# Learned estimates of DFT results for materials that may not exist

ML-HSE gives Rb₂PbCaF₆ (space group Fm3̄m) a predicted SOC-corrected minimum direct gap of 5.76 eV. ML-HSE gives Na4Al4Cd25Sb4S31 (space group P-1) a predicted SOC-corrected minimum direct gap of 1.62 eV. ML-r2SCAN+rVV10 gives BaLaAgSe₃ (space group Pnma) a predicted SOC-corrected minimum direct gap of 1.76 eV. ML-HSE predicts that Zn₈Cd₈PbSe₈S₉ (space group R3̄) has a predicted SOC-corrected minimum direct gap of 1.70 eV.